According to ML-r2SCAN+rVV10, Sr (0001) on a ZnAs2 (100) substrate (remark: this method failed a lab check) has a work of separation of 1.46 J/m².